W(110)/TiSi$_{2}$(001) (C49 structure) by ML-r2SCAN+rVV10 (remark: this method failed a lab check) => work of separation 4.6 J/m²